These calculated values have been blurred a little, so none is exact

approximate HSE06 predicts that one Sn atom in place of a host Hf atom and substitutional Sr on the Hf site on neighbouring sites in monoclinic HfO2 (remark: the host may rearrange around Sn_Hf–Sr_Hf(+1); a lower state of Sn_Hf–Sr_Hf(+1) may be missing; the host may rearrange around Sr_Hf(+1)) has a binding energy for Sn_Hf(0) + Sr_Hf(+1) → Sn_Hf–Sr_Hf(+1) of 0.45 eV.